CoAgPO4 (space group #62) by ML-r²SCAN+U -> incompressibility 120 GPa
a-(B2O3)0.667(SiO2)0.333 by ML-r2SCAN (remark: a learned potential made the glass) -> zero-frequency dielectric constant 3.6
AgIr3La2Ge4 (space group #115) by ML-r2SCAN -> plasma energy ħω_p 3.9 eV
(110) HfNi2Si surface (space group #225) by ML-r2SCAN -> DFT-r2SCAN OOH adsorption energy 1.9 eV
CrTl3Se3 (space group #11) by ML-HSE06 -> estimated electronic band gap 0.4 eV
(110) GaLu3C surface (space group #221) by ML-r2SCAN -> work function 2.4 eV
a-C65H35 (1.693 g/cc) by ML-r²SCAN+rVV10 (remark: a learned potential made the glass) -> E_form 0.2 eV per atom
P4/nmm Bi2OS2(001)/Pnma GeS(100) interface by ML-r²SCAN+rVV10 (remark: this method failed a lab check) -> work per unit area to separate the interface into two free surfaces 0.4 J/m^2